Surrogate-model predictions

compound, functional, remark, work of separation [J m⁻²]
Nb₃B₄(001)/PtSb(101̄1), ML-r2SCAN+rVV10, -, 3.8
indium disilicate (010)/lead telluride (110), ML-r2SCAN+rVV10, -, 1.1
Pm-3n Mo3Si(110) on Pnnm FeP2(010), ML-r2SCAN+rVV10, this method failed a lab check: work of separation, 3.9
chromium(110)/Si-terminated FeSi-structured cobalt monosilicide (111), ML-r2SCAN+rVV10, "this method has passed no lab check, and failed one on pairs that react", 3.9
I4/mmm In(110) on R-3m PtTe(0001), ML-r2SCAN+rVV10, -, 0.7
AuSn(101̄0)/strontium orthotitanate (110), ML-r2SCAN+rVV10, this method failed a lab check: work of separation, 0.6
cubic zinc sulfide (110)/lanthanum gallate (110), ML-r2SCAN+rVV10, -, 0.8
hafnium digermanide (021)/aluminum arsenide (110), ML-r2SCAN+rVV10, this method failed a lab check: work of separation, 0.9
diplatinum silicide (100)/lead selenide (100), ML-r2SCAN+rVV10, this method failed a lab check: work of separation, 1.2
LaCuO₃(101̄4)/δ-NbN(100), ML-r2SCAN+rVV10, -, 4.7
aluminum(001)/matlockite-structured bismuth oxychloride (001), ML-r2SCAN+rVV10, this method failed a lab check: a work of adhesion's change between two substrates, 0.3
Pt₂Si₃(0001)/Sr₄P₂O(001), ML-r2SCAN+rVV10, this method failed a lab check: work of separation, 1.7
scandium fluoride (110)/NaInS₂(101̄4), ML-r2SCAN+rVV10, -, 0.5
Fm-3m ZrN(100) on Pm-3m MgAg(100), ML-r2SCAN+rVV10, -, 2.3
I4/mcm SrS2(112) on Pnma LaInO3(100), ML-r2SCAN+rVV10, -, 1.4
cubic carbon(111)/strontium zinc oxide (100), ML-r2SCAN+rVV10, -, 1.5
LaZn(110)/iron palladium (001), ML-r2SCAN+rVV10, -, 3
copper gallium diselenide (110)/germanium selenide (001), ML-r2SCAN+rVV10, -, 0.4
Fm-3m Cu(100) on P42/mnm IrO2(100), ML-r2SCAN+rVV10, -, 2.6
Pnma PtGe(001) on Pm-3m NdZn(110), ML-r2SCAN+rVV10, -, 2.5
tantalum dioxide (110)/VTc(111), ML-r2SCAN+rVV10, -, 2.7
Nb₃B₂(100)/Ti₃B₄(001), ML-r2SCAN+rVV10, -, 4
P42/mnm MoO2(101) on R-3c Ga2O3(0001), ML-r2SCAN+rVV10, this method failed a lab check: work of separation, 1.4
R3m NiS(02-21) on P-3m1 Co2AlSi2(0001), ML-r2SCAN+rVV10, -, 1.7